| formula | space group | system | functional | remark | result |
|---|---|---|---|---|---|
| crystalline Hf3Nb on amorphous HfSiO4 with 4.5 O/nm² between them | - | - | ML-DFT (r2SCAN) | a learned potential made the glass | unrelaxed work of separation 2.16 J/m² |
| Zr6NiPt2 | P-62m | - | ML-DFT (r2SCAN) | - | bulk modulus 135 GPa |
| TaVFe2Sb2 | Pm | neutral Sb vacancy, Sb-rich | ML-DFT (r2SCAN) | - | formation energy 4.87 eV |
| Ba₄Ta₄Fe₇O₁₉ | Cm, monoclinic | - | ML-DFT (r2SCAN) | - | bulk modulus 138 GPa |